BeGa2SiN4 in I-4; ML-DFT-r2SCAN; clamped-ion permittivity ε∞ computed with the r2SCAN functional: 4.9
lutetium yttrium oxide (Lu11Y5O24) in C2; ML-DFT-r2SCAN; clamped-ion permittivity ε∞ computed with the r2SCAN functional: 3.8
BaAs6O16 in Amm2; ML-DFT-r2SCAN; clamped-ion permittivity ε∞ computed with the r2SCAN functional: 3.4
vanadium(IV) oxide in P42/mnm; ML-DFT-HSE06; ε_inf: 7.6
Sr2AgS3F2 in Pnma; ML-DFT-HSE06; ε_inf: 4.4
Tc2InAlGeSi in P4mm; ML-HSEsol; ε_inf: 18
C12H9BrN4O in P-1; ML-DFT-r2SCAN; clamped-ion permittivity ε∞ computed with the r2SCAN functional: 3.1
SbVO5 in P4/n; ML-DFT-r2SCAN; ε_inf: 4.5
cobalt cyanamide in P63/mmc; ML-r²SCAN and HSE06; ε_inf: 4.9
Mg4TeSe3 in I-42m; ML-DFT-r2SCAN; clamped-ion permittivity ε∞ computed with the r2SCAN functional: 4.5
Al2Ga2Se5S5 in P21; ML-HSEsol; ε_inf: 5.7
IrPS in P213; ML-DFT-r2SCAN; ε_inf: 13
cadmium gallium cobalt sulfide (CdGa4CoS8) in Ima2; ML-DFT-r2SCAN; clamped-ion permittivity ε∞ computed with the r2SCAN functional: 5.8
niobium oxydiiodide in P-62c; ML-DFT-r2SCAN; clamped-ion permittivity ε∞ computed with the r2SCAN functional: 7.1
BaMg2(BO3)2 in P-1; ML-DFT-r2SCAN; ε_inf: 2.7
Ca4TmScInGaSe10 in P-1; ML-DFT-r2SCAN; clamped-ion permittivity ε∞ computed with the r2SCAN functional: 6.6
lithium iridium oxide (Li4IrO5) in P-1; ML-PBEsol+U; ε_inf: 7.0
SrMn3(P2O7)2 in P21/c; ML-DFT-HSE06; ε_inf: 2.8
Ag4MoWSe2S2O4 in C2/c; ML-r²SCAN and r²SCAN+rVV10; ε_inf: 5.7
yttrium aluminum fluoride (YAlF6) in R-3; ML-DFT-r2SCAN; ε_inf: 2.0
gallium hafnium tantalum oxide (GaHf2TaO8) in I-42m; ML-DFT-HSE06; ε_inf: 4.5
Sr3Se2S in F-43m; ML-r²SCAN and r²SCAN+rVV10; ε_inf: 3.6
gadolinium cobalt aluminum sulfide (Gd3CoAlS7) in P63; ML-DFT-r2SCAN; ε_inf: 7.1
AgAuCr2S4 in P-6m2; ML-r²SCAN and PBEsol+U; ε_inf: 10
thallium thulium fluoride (Tl3TmF6) in P21/c; ML-DFT-r2SCAN; clamped-ion permittivity ε∞ computed with the r2SCAN functional: 3.1
mercury zinc iodide (HgZnI4) in I-4; ML-DFT-HSE06; ε_inf: 4.6
Sr17LaCoTi6Pt2O36 in I4mm; ML-DFT-r2SCAN; clamped-ion permittivity ε∞ computed with the r2SCAN functional: 5.0
lithium zinc oxide (Li2Zn3O4) in P-4m2; ML-DFT-HSE06; ε_inf: 3.5
calcium yttrium nitride (Ca3YN3) in Cmcm; ML-DFT-HSE06; ε_inf: 6.0
Sr2ZnSbN in Cmc21; ML-DFT-r2SCAN; ε_inf: 8
Mg2Sn2As3P in C2; ML-DFT-r2SCAN; clamped-ion permittivity ε∞ computed with the r2SCAN functional: 9
MgTl6Zn4Si3O14 in P4mm; ML-DFT-r2SCAN; ε_inf: 4.4